ML estimates (not calculations).

[ML-r²SCAN] BaThCuS3 (Cmcm), 300 K: isotopically pure lattice thermal conductivity = 2.60 W/(m K)
[ML-r2SCAN+rVV10] In7Ga5Sb2As10 (P-4m2), at 300 K: isotopically pure lattice thermal conductivity = 13.6 W/(m K)
[ML-r²SCAN] AcCuSbH (P3m1), temperature: 300: lattice contribution to the thermal conductivity at room temperature (directional average, single isotope per element, r2SCAN + BTE) = 6.3 W/(m K)
[ML-r²SCAN] ordered CsZn1.5Cd0.5Se3 (P63mc), 300 K: isotopically pure lattice thermal conductivity = 0.80 W/(m K)
[ML-r²SCAN] Bi3(TeO6)(BO3) (P63), at 300 K: isotopically pure lattice thermal conductivity = 2.20 W/(m K)
[ML-r²SCAN] Lu3O3(AsO4) (P21/c), temperature: 300: lattice contribution to the thermal conductivity at room temperature (directional average, single isotope per element, r2SCAN + BTE) = 2.62 W/(m K)
[ML-r²SCAN] Be5Bi2O2 (C2/m), temperature: 300: lattice contribution to the thermal conductivity at room temperature (directional average, single isotope per element, r2SCAN + BTE) = 5.5 W/(m K)
[ML-r²SCAN] Rh2TeO6 (P-31m), temperature: 300: lattice contribution to the thermal conductivity at room temperature (directional average, single isotope per element, r2SCAN + BTE) = 38 W/(m K)
[ML-r2SCAN+rVV10] Sr4SnS5 (I4), 300 K: isotopically pure lattice thermal conductivity = 2.83 W/(m K)
[ML-r2SCAN+U] BaBi3Fe3TiO12 (R3), 300 K: isotopically pure lattice thermal conductivity = 2.03 W/(m K)
[ML-r²SCAN] Ba3Mg6As4Pd2S17 (C2/m), temperature: 300: lattice contribution to the thermal conductivity at room temperature (directional average, single isotope per element, r2SCAN + BTE) = 1.16 W/(m K)
[ML-r²SCAN] YBiO3 (Pnna), at 300 K: isotopically pure lattice thermal conductivity = 3.9 W/(m K)
[ML-r²SCAN] KLi2Ba4Ru2H15 (P-3m1), 300 K: isotopically pure lattice thermal conductivity = 4.3 W/(m K)
[ML-r²SCAN] P3SbS4 (P-43m), at 300 K: isotopically pure lattice thermal conductivity = 0.99 W/(m K)
[ML-r²SCAN] Na2Sr2(CO3)3 (Amm2), 300 K: isotopically pure lattice thermal conductivity = 1.51 W/(m K)
[ML-r²SCAN] SrMg6Si2As2 (R-3m), temperature: 300: lattice contribution to the thermal conductivity at room temperature (directional average, single isotope per element, r2SCAN + BTE) = 4.5 W/(m K)
[ML-r²SCAN] Cs2SiTe3 (C2/m), 300 K: isotopically pure lattice thermal conductivity = 0.282 W/(m K)
[ML-r²SCAN] Mg7CaO8 (R-3m), temperature: 300: lattice contribution to the thermal conductivity at room temperature (directional average, single isotope per element, r2SCAN + BTE) = 18.1 W/(m K)
[ML-r2SCAN+rVV10] Si4ON4 (Cmc21), 300 K: isotopically pure lattice thermal conductivity = 105 W/(m K)
[ML-r²SCAN] ArHf2Ge2Rh2 (I-4m2): lattice contribution to the thermal conductivity at room temperature (directional average, single isotope per element, r2SCAN + BTE) = 6.4 W/(m K)
[ML-r2SCAN+rVV10] BW4Se6S3 (R3m), 300 K: isotopically pure lattice thermal conductivity = 44 W/(m K)
[ML-r²SCAN] CaRuO5 (P21/c), temperature: 300: lattice contribution to the thermal conductivity at room temperature (directional average, single isotope per element, r2SCAN + BTE) = 1.71 W/(m K)
[ML-r²SCAN] Sr3ScRhO6 (R-3c), 300 K: isotopically pure lattice thermal conductivity = 6.8 W/(m K)
[ML-r²SCAN] CsCrP2S7 (C2), 300 K: isotopically pure lattice thermal conductivity = 0.83 W/(m K)